Output of a DFT surrogate (not calculations)

ML-HSE run on Mo2Se3 in P1 finished: estimated bandgap energy = 0.1 eV
ML-r²SCAN run on MgAu2Ga in P6_3/mmc, No. 194, (0001)-oriented surface finished: surface formation energy = 1.0 J/m²
ML-r2SCAN+rVV10 run on Sr2CaTi3O9 in Pm, No. 6 finished: electron effective mass = 0.8 m_0
ML-r2SCAN+D4 run on TaNb7P8O40 in P321 (remark: without LO-TO splitting) finished: highest-frequency Γ mode without LO–TO splitting = 1249 1/cm
ML-r2SCAN+D3 run on amorphous Ge12As32Sb17Te17S22 (at.%) (remark: a learned potential made the glass) finished: estimated band gap excluding tail states = 1.3 eV
ML-r²SCAN run on NbVP in Pnma, No. 62, (101)-oriented surface finished: vacuum work function = 4.0 eV
ML-r2SCAN+rVV10 run on PtTe/monolayer zirconium nitride chloride junction finished: ideal work of separation (unrelaxed) = 0.2 J/m²
ML-RPBE run on Mo2Co3Ge in P-3m1, No. 164, (0001)-oriented surface finished: E_ads of OH (RPBE) = -0.3 eV
ML-HSE run on PrOBr in P4/nmm, S on Br's site (remark: further charges may be stable; 4f levels left out) finished: trap level E_t − E_v (0/−1) = 1.8 eV
ML-r²SCAN run on W3Si in R-3c, (01-12) surface finished: vacuum work function = 4.6 eV
ML-HSE run on Mg2GeO4 in Fd-3m, No. 227, aluminum atom occupying a germanium lattice site (remark: further charges may be stable) finished: trap level E_t − E_v (0/−1) = 1.1 eV
ML-r²SCAN run on Mg2RhCu3 in R-3m, No. 166, (21-31)-oriented surface finished: surface formation energy = 1.5 J/m²
ML-HSE run on ZnTeO3 in P-1, No. 2 finished: estimated bandgap energy = 4.5 eV
ML-r2SCAN+rVV10 run on NaYSe2 in Fd-3m, No. 227 (remark: without LO-TO splitting) finished: highest-frequency Γ mode without LO–TO splitting = 214 1/cm
ML-r²SCAN run on Hf4Sc4CoRh3 in Pmmm, No. 47 finished: bulk modulus = 118 GPa
ML-r²SCAN run on amorphous Si55Pt38Zr7 (remark: a learned potential made the glass) finished: formation energy per atom (E_form) = -0.5 eV atom⁻¹
ML-r2SCAN+rVV10 run on Rb3MnSc3S8 in R-3m, No. 166 (remark: without LO-TO splitting) finished: highest-frequency Γ mode without LO–TO splitting = 346 1/cm
ML-r2SCAN+rVV10 run on YAg(110) [Pm-3m] deposited on barium stannate (110) [Pm-3m] (remark: this method failed a lab check) finished: work of interfacial separation = 3.3 J/m²
ML-r²SCAN run on K2Li15Ti3Au2N33 in P2_1/c, No. 14 finished: estimated bandgap energy = 1.4 eV
ML-RPBE run on Hf3Rh10Au2 in P3m1, No. 156, (0001)-oriented surface finished: E_ads of OH (RPBE) = 1.1 eV
ML-r²SCAN run on Al2FeAg3 in P4/mmm, No. 123, (110)-oriented surface finished: vacuum work function = 4.5 eV
ML-r2SCAN+rVV10 run on SrCuAs(0001) [P6_3/mmc] deposited on NaScO2(10-14) [R-3m] (remark: this method failed a lab check) finished: work of interfacial separation = 0.5 J/m²
ML-r2SCAN+rVV10 with HSE06 band edges run on iron platinum (001) [P4/mmm]/carbon(111) [Fd-3m] interface (remark: this method failed a lab check) finished: Schottky barrier to the conduction band = 4.3 eV
ML-r2SCAN+rVV10 with HSE06 band edges run on YPd3(100) [Pm-3m]/lead sulfide (100) [Fm-3m] interface (remark: this method failed a lab check) finished: Schottky barrier to the conduction band = 0.0 eV